Estimated by a model fitted to DFT

crystal & theory & remark & result \\
\hline
molybdenum(110) coating on YLF(101) & ML-r2SCAN+rVV10 & this method failed a lab check: a work of adhesion's change between two substrates & work of separation (WoS) 0.57 J/m^2 \\
yttrium(0001) coating on ditungsten carbide (111) & ML-r2SCAN+rVV10 & this method has passed no lab check, and failed one on pairs that react & work of separation (WoS) 3.42 J/m^2 \\
tantalum arsenide (001) (I4$_{1}$md) with a HfSiS(001) (P4/nmm) overlayer & ML-r2SCAN+rVV10 & - & work of interfacial separation 3.19 J/m^2 \\
P63/mmc Tm(10-10) on Cmce P(010) & ML-r2SCAN+rVV10 & this method failed a lab check: work of separation & work of interfacial separation 2.54 J/m^2 \\
VNi$_{3}$(001) (I4/mmm) with a ditantalum boride (211) (I4/mcm) overlayer & ML-r2SCAN+rVV10 & - & work of interfacial separation 5.39 J/m^2 \\
molybdenum(111) (Im$\bar{3}$m) with a tetrairon nitride (100) (Pm$\bar{3}$m) overlayer & ML-r2SCAN+rVV10 & - & work of interfacial separation 5.04 J/m^2 \\
indium bismuthide (001) (P4/nmm) with a PdCu$_{3}$(100) (Pm$\bar{3}$m) overlayer & ML-r2SCAN+rVV10 & - & work of interfacial separation 1.57 J/m^2 \\
potassium hydride (110) (Fm$\bar{3}$m) with a tungsten(111) (Im$\bar{3}$m) overlayer & ML-r2SCAN+rVV10 & this method failed a lab check: work of separation & work of interfacial separation 1.38 J/m^2 \\
ditantalum nitride (10$\bar{1}$0) (P$\bar{3}$1m) with a LuPd(110) (Pm$\bar{3}$m) overlayer & ML-r2SCAN+rVV10 & - & work of interfacial separation 3 J/m^2 \\
lead telluride (100) (Fm$\bar{3}$m) with a dinickel silicide (100) (Pnma) overlayer & ML-r2SCAN+rVV10 & this method failed a lab check: work of separation & work of interfacial separation 1.66 J/m^2 \\
hafnium(0001) coating on niobium monoboride (111) & ML-r2SCAN+rVV10 & this method has passed no lab check, and failed one on pairs that react & work of separation (WoS) 4.71 J/m^2 \\
ruthenium diarsenide (010) (Pnnm) with a beryllium oxide (0001)A (P6$_{3}$mc) overlayer & ML-r2SCAN+rVV10 & - & work of interfacial separation 1.16 J/m^2 \\
rhenium(0001) coating on sodium tantalate (001) & ML-r2SCAN+rVV10 & this method failed a lab check: a work of adhesion's change between two substrates & work of separation (WoS) 1.19 J/m^2 \\
zinc selenide (111)A (F$\bar{4}$3m) with a hafnium pentatelluride (010) (Cmcm) overlayer & ML-r2SCAN+rVV10 & this method failed a lab check: work of separation & work of interfacial separation 0.28 J/m^2 \\
Pnma SrHfO3(101) on P63/mmc LaSeF(10-10) & ML-r2SCAN+rVV10 & - & work of interfacial separation 1.1 J/m^2 \\
I4/mcm TlInTe2(110) on P21/c As2S3(010) & ML-r2SCAN+rVV10 & - & work of interfacial separation 0.28 J/m^2 \\
NdCd(110) (Pm$\bar{3}$m) with a Nb$_{3}$S$_{4}$(10$\bar{1}$0) (P6$_{3}$/m) overlayer & ML-r2SCAN+rVV10 & - & work of interfacial separation 1.86 J/m^2 \\
yttrium oxyfluoride (0001) (R$\bar{3}$m) with an antimony telluride (0001) (R$\bar{3}$m) overlayer & ML-r2SCAN+rVV10 & - & work of interfacial separation 0.24 J/m^2 \\
Fm-3m TiC(100) on Fd-3m ZnRh2O4(100) & ML-r2SCAN+rVV10 & this method failed a lab check: work of separation & work of interfacial separation 2.47 J/m^2 \\
ErMg(111) (Pm$\bar{3}$m) with a scandium monoselenide (100) (Fm$\bar{3}$m) overlayer & ML-r2SCAN+rVV10 & - & work of interfacial separation 1.49 J/m^2 \\
scandium(0001) coating on Mg-terminated potassium magnesium fluoride (001) & ML-r2SCAN+rVV10 & this method failed a lab check: a work of adhesion's change between two substrates & work of separation (WoS) 0.9 J/m^2 \\
CoGa(110) (Pm$\bar{3}$m) with a LaRu$_{2}$(100) (Fd$\bar{3}$m) overlayer & ML-r2SCAN+rVV10 & - & work of interfacial separation 3.15 J/m^2 \\
yttrium hexaboride (110) (Pm$\bar{3}$m) with a Pd$_{3}$Sn(110) (Pm$\bar{3}$m) overlayer & ML-r2SCAN+rVV10 & - & work of interfacial separation 3.82 J/m^2 \\
P63/mcm Zr5Si3(0001) on R-3m Ti5Al2C3(0001) & ML-r2SCAN+rVV10 & - & work of interfacial separation 3.95 J/m^2 \\
iron(110) coating on iridium monosilicide (011) & ML-r2SCAN+rVV10 & this method has passed no lab check, and failed one on pairs that react & work of separation (WoS) 3.58 J/m^2 \\
potassium tetrachloropalladate(II) (100) (P4/mmm) with a dirhodium phosphide (111) (Fm$\bar{3}$m) overlayer & ML-r2SCAN+rVV10 & this method failed a lab check: work of separation & work of interfacial separation 0.54 J/m^2 \\
titanium dioxide (100) (P4$_{2}$/mnm) with a palladium diarsenide (100) (Pa$\bar{3}$) overlayer & ML-r2SCAN+rVV10 & this method failed a lab check: work of separation & work of interfacial separation 0.44 J/m^2 \\
P63/mmc Mg(0001) on P63/mmc Ta4AlC3(0001) & ML-r2SCAN+rVV10 & - & work of interfacial separation 3.25 J/m^2 \\
cadmium telluride (110) (F$\bar{4}$3m) with an osmium diantimonide (101) (Pnnm) overlayer & ML-r2SCAN+rVV10 & - & work of interfacial separation 0.9 J/m^2 \\
P63/mmc Pt2B(0001) on C2/m Zn2V2O7(111) & ML-r2SCAN+rVV10 & this method failed a lab check: work of separation & work of interfacial separation 1.26 J/m^2 \\
zirconium monotelluride (10$\bar{1}$1) (P$\bar{6}$m2) with a Zr$_{3}$Al$_{3}$C$_{5}$(0001) (P6$_{3}$/mmc) overlayer & ML-r2SCAN+rVV10 & - & work of interfacial separation 2.07 J/m^2 \\
scandium trialuminide (110) (Pm$\bar{3}$m) with a rhodium(111) (Fm$\bar{3}$m) overlayer & ML-r2SCAN+rVV10 & - & work of interfacial separation 4.3 J/m^2 \\